ML-r2SCAN with HSE06 band edges gives antisite S on the Fe sublattice in FeCrS3 (R3c) (remark: further charges may be stable) a charge-state transition level (+/0) referenced to the VBM of 0.67 eV.